| Crystal | Symmetry | Case | Functional | Remark | Result |
|---|---|---|---|---|---|
| Cd₀.₅Zn₀.₅S/ZnS interface on a (110) Ge substrate | - | - | ML-HSE06 + spin-orbit coupling | this method failed a lab check | valence band offset of Zn₀.₅Cd₀.₅S with respect to ZnS -0.13 eV |
| (111)-oriented orthorhombic neptunium rhodium arsenide Np₂Rh₃As surface | Cmcm | - | ML-DFT (r2SCAN) | - | surface energy σ 1.36 J/m² |
| L21 Pd₂TiIn | - | neutral missing Ti atom, μ_Ti at the Ti-rich limit | ML-DFT (r2SCAN) | - | E_form 1.50 eV |
| monoclinic Zr-Pt compound Zr₂Pt₅ | C2/m | - | ML-DFT (r2SCAN) | - | estimated bandgap energy 0.00 eV |
| tetragonal magnesium strontium yttrium oxide MgSr₂Y₂O₆ | I4/mmm | one magnesium and one strontium atom with their lattice sites swapped, charge: 0 | ML-DFT (r2SCAN) | - | close anti-site pair energy 1.69 eV |
| Mg₀.₈₁₂₅Zn₀.₁₈₇₅Se/Ga₀.₃₇₅In₀.₆₂₅As interface on a (001) GaAs substrate | - | - | ML-HSE06 + spin-orbit coupling | this method failed a lab check | conduction band offset of In₀.₆₂₅Ga₀.₃₇₅As with respect to Zn₀.₁₈₇₅Mg₀.₈₁₂₅Se -0.83 eV |
| tetragonal Cd₆SiSe₃S₅ | I4̄2d | - | ML-DFT (r2SCAN) | - | static dielectric constant ε0 9.6 |
| (010)-oriented triclinic CeSc₂O₄Cl surface | P1̄ | from the bulk band edges | ML-hybrid DFT (HSE06) | - | ionization potential 4.82 eV |